BaCaS$_{2}$Se$_{2}$Si (P2$_{1}$/m, #11) (at a temperature of 300 K) was studied in ML-r2SCAN+rVV10, where its phonon thermal conductivity equals 0.98 W/m·K.